Machine-learning estimates (not calculations):

Formula; Symmetry; Method; Result
ZrC₂NO₄; P4/mnc, tetragonal; ML-r2SCAN; electronic permittivity by r2SCAN 3.45
FeSeO4·H2O; C2/c; ML-r²SCAN+U and HSE06; electronic permittivity 2.88
Cs₂SbF₈; C2/m, monoclinic; ML-r2SCAN; electronic permittivity 2.03
Dy2O3; Fddd; ML-r2SCAN; electronic permittivity by r2SCAN 3.81
ordered CsIn₀.₅Al₀.₅Se₂; C2/c, monoclinic; ML-HSE06; electronic permittivity 4.34
YCrAg₈F₁₄; P1, triclinic; ML-r2SCAN; electronic permittivity by r2SCAN 3.33
NaMgSnBrCl₄; Cm, monoclinic; ML-r2SCAN; electronic permittivity by r2SCAN 3.46
Na2PtF6; Fm-3m; ML-r2SCAN; electronic permittivity 2.24